# A fitted model's guesses for materials that may not exist (not first-principles results)

BS (Pnnm), (010) surface, from the bulk band edges
functional: ML-hybrid DFT (HSE06)
E_vac − E_VBM: 6.1 eV

AgZn2AlS4 (001) surface (I-42m), from the bulk band edges
functional: ML-hybrid DFT (HSE06)
E_vac − E_VBM: 6.4 eV

La3CrO6 (10-11) surface (R-3), from the bulk band edges
functional: ML-DFT (r2SCAN)
E_vac − E_VBM: 3.9 eV

LuTaO4 (C2/c), (11-1) surface, from the bulk band edges
functional: ML-DFT (r2SCAN)
E_vac − E_VBM: 5.9 eV

ErOI (103) surface (P4/nmm), from the bulk band edges
functional: ML-hybrid DFT (HSE06)
remark: 4f levels left out
E_vac − E_VBM: 6.4 eV

Ag9Sb3W2S16 (100) surface (C2/c), from the bulk band edges
functional: ML-hybrid DFT (HSE06)
E_vac − E_VBM: 5.8 eV

Ca3BN3 (10-10) surface (P63/mmc), from the bulk band edges
functional: ML-hybrid DFT (HSE06)
E_vac − E_VBM: 3.0 eV

MnO (111) surface (C2/c), from the bulk band edges
functional: ML-hybrid DFT (HSE06)
E_vac − E_VBM: 4.6 eV

NaSbO3 (210) surface (Pnma), from the bulk band edges
functional: ML-hybrid DFT (HSE06)
E_vac − E_VBM: 8.3 eV

Cs6UO6 (10-11) surface (R-3), from the bulk band edges
functional: ML-hybrid DFT (HSE06)
E_vac − E_VBM: 2.9 eV

CaZr2O2N2 (Pnma), (010) surface, from the bulk band edges
functional: ML-hybrid DFT (HSE06)
E_vac − E_VBM: 4.7 eV

Ag3TaTe4 (P-43m), (100) surface, from the bulk band edges
functional: ML-hybrid DFT (HSE06)
E_vac − E_VBM: 4.6 eV

Au2BiIO6 (0001) surface (R-3), from the bulk band edges
functional: ML-DFT (r2SCAN)
E_vac − E_VBM: 5.1 eV

Fr4KCl5 (103) surface (Immm), from the bulk band edges
functional: ML-r2SCAN+rVV10
E_vac − E_VBM: 5.8 eV

C20H12Ge3N14P6 (11-1) surface (P-1), from the bulk band edges
functional: ML-r2SCAN+rVV10
E_vac − E_VBM: 6.0 eV

Al9AsP8 (Ibam), (101) surface, from the bulk band edges
functional: ML-DFT (r2SCAN)
E_vac − E_VBM: 5.7 eV

RbZn(SO4)F (100) surface (C2/c), from the bulk band edges
functional: ML-hybrid DFT (HSE06)
E_vac − E_VBM: 8.0 eV

Cu2InBS4 (100) surface (I-4), from the bulk band edges
functional: ML-r2SCAN+rVV10
E_vac − E_VBM: 5.4 eV

Na4ZnO4 (110) surface (P-1), from the bulk band edges
functional: ML-hybrid DFT (HSE06)
E_vac − E_VBM: 4.3 eV

Bi2MgTiO6 (010) surface (P21/c), from the bulk band edges
functional: ML-DFT (r2SCAN)
E_vac − E_VBM: 6.1 eV

YTa3AgBS8 (010) surface (Cm), from the bulk band edges
functional: ML-hybrid DFT (HSE06)
E_vac − E_VBM: 5.3 eV

CdF3 (R-3), (01-12) surface, from the bulk band edges
functional: ML-r2SCAN+U
E_vac − E_VBM: 9.5 eV

Ra2NdTaO6 (111) surface (Fm-3m), from the bulk band edges
functional: ML-DFT (r2SCAN)
remark: 4f levels left out
E_vac − E_VBM: 2.9 eV

La3Zn3Ge2SbO14 (10-10) surface (P321), from the bulk band edges
functional: ML-DFT (r2SCAN)
E_vac − E_VBM: 6.7 eV

InS3 (101) surface (P-421m), from the bulk band edges
functional: ML-hybrid DFT (HSE06)
E_vac − E_VBM: 6.1 eV

Ba2Hg3O30 (101) surface (I-42m), from the bulk band edges
functional: ML-DFT (r2SCAN)
E_vac − E_VBM: 6.1 eV

NiNb2Te2O10 (110) surface (Cmm2), from the bulk band edges
functional: ML-r2SCAN+U
E_vac − E_VBM: 7.2 eV

K2TiO2S (111) surface (C2/c), from the bulk band edges
functional: ML-DFT (r2SCAN)
E_vac − E_VBM: 4.5 eV

Si9O4N6 (10-3) surface (P21), from the bulk band edges
functional: ML-DFT (r2SCAN)
E_vac − E_VBM: 5.4 eV

ZrO2 (100) surface (Fm-3m), from the bulk band edges
functional: ML-DFT (r2SCAN)
E_vac − E_VBM: 7.4 eV

Bi2MnSe4 (101) surface (C2/m), from the bulk band edges
functional: ML-r2SCAN+rVV10
E_vac − E_VBM: 4.9 eV

In6O8(O2) (P21/c), (010) surface, from the bulk band edges
functional: ML-hybrid DFT (HSE06)
E_vac − E_VBM: 7.3 eV